Estimates from a network trained on simulations for possibly hypothetical materials:

We ran ML-r2SCAN+rVV10 on amorphous Ba44Al31Si19Sr6 oxynitride with 12% N (remark: a learned potential made the glass) and found that its tensile modulus is 62 GPa.

We ran ML-r2SCAN+rVV10 on Zn-Ga-Sn-O glass (cation ratio Zn:Ga:Sn = 76:15:9) (remark: a learned potential made the glass) and found that its tensile modulus is 99 GPa.

When hafnium yttrium tantalum oxide glass (Hf0.61Y0.36Ta0.03O1.835) is calculated with ML-r2SCAN+rVV10 (remark: a learned potential made the glass), the tensile modulus is 135 GPa.

When amorphous Si49Ir51 at 2.255 g/cm³ is calculated with ML-r2SCAN+rVV10 (remark: a learned potential made the glass), the tensile modulus is 146 GPa.